Learned estimates of DFT results for possibly hypothetical materials.

With ML-HSE06 on a learned potential's paths, we obtain for B(i) diffusion in InB3N4 (Cm) (ion charge: 3, path: the easiest) a migration barrier of 1.28 eV.
Calculations on Ag(i) diffusion in SiAg2PIrS4 (P2) (ion charge: 1, path: the easiest) with ML-r2SCAN on a learned potential's paths yield a migration barrier of 0.17 eV.
Calculations on O(i) diffusion in Mg2HfO4 (P4122) (path: the easiest) with ML-r2SCAN on a learned potential's paths yield a migration barrier of 0.57 eV.
Calculations on Zn(i) diffusion in ordered ZnTe0.75S0.25 (P-43m) (ion charge: 2, path: the easiest) with ML-HSE06 on a learned potential's paths yield a migration barrier of 0.50 eV.
Calculations on Ba vacancy migration in Han blue (BaCuSi4O10) (ion charge: 2, path: the easiest) with ML-HSE06 on a learned potential's paths yield a migration barrier of 2.31 eV.
Calculations on Pt vacancy migration in Pu2Ti5TlPt (Pnma) (path: the easiest) with ML-r2SCAN on a learned potential's paths yield a migration barrier of 2.47 eV.
With ML-r2SCAN+rVV10 on a learned potential's paths, we obtain for Y vacancy migration in Y2NiSi (P21/m) (path: the easiest) a migration barrier of 1.03 eV.
Calculations on Sb vacancy migration in Li4Cr2SbPW2O17 (P1) (ion charge: 2, path: the easiest) with ML-HSE06 on a learned potential's paths yield a migration barrier of 2.56 eV.
With ML-r2SCAN+rVV10 on a learned potential's paths, we obtain for H migration by the interstitial mechanism in Sr2P2S6·10H2O (P-1) (charge: 2, path: the easiest) a migration barrier of 0.38 eV.
With ML-r2SCAN on a learned potential's paths, we obtain for Sn(i) diffusion in magnesium stannide (Fm-3m) (path: the easiest) a migration barrier of 1.08 eV.
Calculations on Ge migration by the vacancy mechanism in GeO (Pnma) (charge: 2, path: the easiest) with ML-HSE06 on a learned potential's paths yield a migration barrier of 0.81 eV.
Calculations on O vacancy migration in bismuth oxysulfide (I4/mmm) (ion charge: -2, path: the easiest) with ML-r2SCAN on a learned potential's paths yield a migration barrier of 0.35 eV.
With ML-r2SCAN on a learned potential's paths, we obtain for O vacancy migration in titanium monoxide (P63/mmc) (ion charge: -2, path: the easiest) a migration barrier of 2.76 eV.
With ML-HSE06 on a learned potential's paths, we obtain for Y migration by the vacancy mechanism in Y3TaS7 (Cmcm) (charge: 3, path: the easiest) a migration barrier of 1.26 eV.
With ML-HSE06 on a learned potential's paths, we obtain for Ba vacancy migration in Ba2Hf7O16 (R-3) (ion charge: 2, path: the easiest) a migration barrier of 1.17 eV.
Calculations on O vacancy migration in CaCu2O4 (I41/a) (ion charge: -2, path: the easiest) with ML-HSE06 on a learned potential's paths yield a migration barrier of 1.34 eV.
Calculations on O(i) diffusion in titanium pyroarsenate (P21/c) (ion charge: -2, path: the easiest) with ML-r2SCAN on a learned potential's paths yield a migration barrier of 0.99 eV.
With ML-r2SCAN+rVV10 on a learned potential's paths, we obtain for Zn migration by the interstitial mechanism in ZnIn2Se4 (I-4) (charge: 2, path: the easiest) a migration barrier of 1.05 eV.
Calculations on O migration by the vacancy mechanism in Rh2O3 (Pbcn) (charge: -2, path: the easiest) with ML-HSE06 on a learned potential's paths yield a migration barrier of 1.85 eV.
With ML-HSE06 on a learned potential's paths, we obtain for As(i) diffusion in AgAsS2 (P-1) (ion charge: 1, path: the easiest) a migration barrier of 0.51 eV.
Calculations on H vacancy migration in Pr(HCl)(PdCl4)2Cl (P21/m) (ion charge: 1, path: the easiest) with ML-r2SCAN on a learned potential's paths yield a migration barrier of 1.08 eV.
With ML-r2SCAN on a learned potential's paths, we obtain for S migration by the vacancy mechanism in Au16S7 (I-43m) (path: the easiest) a migration barrier of 1.09 eV.
Calculations on Sr migration by the vacancy mechanism in Sr2HfZrO6 (P21/c) (charge: 2, path: the easiest) with ML-r2SCAN on a learned potential's paths yield a migration barrier of 3.25 eV.
Calculations on Be vacancy migration in K2BeSe2 (Ibam) (ion charge: 2, path: the easiest) with ML-r2SCAN+rVV10 on a learned potential's paths yield a migration barrier of 1.09 eV.
Calculations on As migration by the interstitial mechanism in Si2SnAs6 (Pbam) (charge: 1, path: the easiest) with ML-r2SCAN on a learned potential's paths yield a migration barrier of 0.45 eV.
With ML-HSE06 on a learned potential's paths, we obtain for F vacancy migration in S-FAP (P63/m) (ion charge: -1, path: the easiest) a migration barrier of 0.45 eV.
Calculations on P vacancy migration in Cu7PSe6 (Pna21) (ion charge: 2, path: the easiest) with ML-r2SCAN+rVV10 on a learned potential's paths yield a migration barrier of 1.12 eV.
With ML-r2SCAN on a learned potential's paths, we obtain for O vacancy migration in magnesium tungsten oxide (P2/c) (ion charge: -2, path: the easiest) a migration barrier of 1.24 eV.
With ML-r2SCAN on a learned potential's paths, we obtain for In vacancy migration in indium disilicate (C2/m) (ion charge: 3, path: the easiest) a migration barrier of 1.95 eV.
Calculations on O vacancy migration in Cu4O5 (Cmcm) (ion charge: -2, path: the easiest) with ML-r2SCAN+U on a learned potential's paths yield a migration barrier of 1.02 eV.
Calculations on N vacancy migration in GeHfN2 (P4/mmm) (path: the easiest) with ML-r2SCAN on a learned potential's paths yield a migration barrier of 1.13 eV.
With ML-r2SCAN+U on a learned potential's paths, we obtain for S(i) diffusion in LaVS3 (P21/c) (ion charge: -2, path: the easiest) a migration barrier of 0.40 eV.